# Predictions of a model fitted to DFT for real and hypothetical materials

When CsLiTe (R-3m, no. 166) is calculated with ML-HSEsol, the estimated energy gap is 2.8 eV.
We ran ML-r2SCAN with hybrid band edges on the Si0.8La0.2O1.38N0.35/MoS2 monolayer interface (remark: a learned potential made the glass; this method failed a lab check) and found that its electron tunneling barrier is 2.8 eV.
We ran ML-r2SCAN meta-GGA on the largely disordered La3Hf–HfO2 interface (remark: a learned potential made the glass; this method failed a lab check) and found that its metal gate effective work function is 3.3 eV.
When Dy2CoMnO6 (R-3) is calculated with ML-HSE06 hybrid DFT, the ε_inf is 5.5.
We ran ML-r2SCAN meta-GGA on Os2As3P (Pm, no. 6) and found that its κL (avg., isotopically pure, 300 K, r2SCAN-BTE) is 26 W m⁻¹ K⁻¹.
We ran ML-r2SCAN meta-GGA on Mg2Mo2O5 (Cmmm) and found that its estimated energy gap is 0.6 eV.
When Na2Al2SnS6 (C2/m) is calculated with ML-r2SCAN meta-GGA, the effective mass of a hole (m*h) is 1.0 m_e.
When the (01-12) surface plane of Mg2TaCu3 (R-3m, no. 166) is calculated with ML-r2SCAN meta-GGA, the surface energy is 1.7 J/m².
We ran ML-HSE06 + spin-orbit coupling on the AlAs/MgZnO (Mg content 31.25%) heterojunction, coherently strained to (10−10)-oriented ZnO (remark: this method failed a lab check) and found that its valence-band offset (AlAs minus Mg0.3125Zn0.6875O) is 0.9 eV.
When Ir vacancy hopping in Ir7Ag5 (P4mm, no. 99) (path: the easiest) is calculated with ML-r2SCAN on a learned potential's paths, the activation barrier for hopping is 1.9 eV.
When HfPd7 (Fm-3m, no. 225) is calculated with ML-r2SCAN meta-GGA, the intrinsic resistivity at 300 K is 12 micro-ohm cm.
We ran ML-r2SCAN meta-GGA on Rh in Pt at 800 K and found that its ΔG_seg (bulk → GB) is 0.1 eV.
When Se in the Ag matrix (T = 600 K) is calculated with ML-r2SCAN meta-GGA, the ΔG_seg (bulk → GB) is -0.3 eV.
When GaAs0.1875Sb0.8125/Zn0.5625Mg0.4375Te on GaSb(001) is calculated with ML-HSE06 + spin-orbit coupling (remark: this method failed a lab check), the conduction-band offset (Zn0.5625Mg0.4375Te minus GaAs0.1875Sb0.8125) is 0.9 eV.
When Tl(0001)/matlockite-structured BiOCl(001) is calculated with ML-r2SCAN+rVV10 with HSE06 band edges, the ΦBn is -0.2 eV.
We ran ML-r2SCAN+rVV10 with HSE06 band edges on P21/c TaON(100) on Fd-3m ZnAl2S4(110) and found that its valence-band offset (TaON minus ZnAl2S4) is -0.9 eV.
When the cubic ScPt(110)/monoclinic HfSe3(101) contact, lattice match 3 is calculated with ML-r2SCAN+rVV10 with HSE06 band edges (remark: this method failed a lab check), the ΦBn is 0.5 eV.
We ran ML-HSE06 hybrid DFT on Zn16H26Cl2CoBr2O2 (P-1, no. 2) and found that its estimated energy gap is 3.4 eV.
When Ti5Au4 (P63/mcm, no. 193) is calculated with ML-r2SCAN meta-GGA, the incompressibility is 144 GPa.
When the Pb3Y–Al2O3 interface, with 4.5 O/nm² at the interface is calculated with ML-r2SCAN meta-GGA (remark: a learned potential made the glass; this method failed a lab check), the metal gate effective work function is 4.4 eV.
When monolayer ZrNCl on Cu3Au(111) is calculated with ML-r2SCAN+rVV10, the unrelaxed work of separation W_sep is 0.3 J/m².
When Li5V4N8 (P1, no. 1) is calculated with ML-r2SCAN meta-GGA, the estimated energy gap is 0.1 eV.
When a H interstitial in Ba(AsF6)F (P-1, no. 2) (in the growth that favours it most) is calculated with ML-r2SCAN with HSE06 band edges (remark: further charges may be stable), the defect formation energy E^f for a mid-gap Fermi level is 0.4 eV.
We ran ML-r2SCAN+rVV10 on Cd2PdSe6Br6 (P-1, no. 2) and found that its formation energy per atom is -0.5 eV atom⁻¹.